tetragonal potassium aluminum silicide (KAlSi) [P4/nmm] by ML-DFT-r2SCAN → G 16.7 GPa
Re(10-10) contact to ML h-BN by ML-r²SCAN+rVV10 → unrelaxed work of separation W_sep 0.72 J m-2
TiN(100) contact to ML WSSe (Se side down) by ML-r²SCAN+rVV10 with HSE06 band edges (remark: this method failed a lab check) → φBn 0.27 eV
orthorhombic zirconium aluminum carbide (Zr3AlC) [Pmm2], neutral C monovacancy, C-rich by ML-DFT-r2SCAN → formation enthalpy 2.66 eV
orthorhombic gallium niobium nitride (GaNb3N6) [Amm2], O substitutional on N by ML-DFT-r2SCAN (remark: further charges may be stable) → donor level (+1/0) above Ev 1.80 eV
a-SnO2–ZnO–Al2O3–In2O3 (42 mol% SnO2, 34.6 mol% ZnO, 14.8 mol% Al2O3, 8.6 mol% In2O3) by ML-r²SCAN+rVV10 (remark: a learned potential made the glass) → Young's modulus E 122 GPa
monoclinic rubidium cadmium oxide (Rb2CdO2) [P21/c], (010) face by ML-DFT-r2SCAN → specific surface energy 0.40 J m-2
BiAl0.75Sc0.25O3/NaSbO3 heterojunction (substrate: NdScO3(001)) by an ML model of a dielectric-dependent hybrid with spin–orbit coupling (remark: this method failed a lab check) → CBO (second layer relative to the first layer) -1.32 eV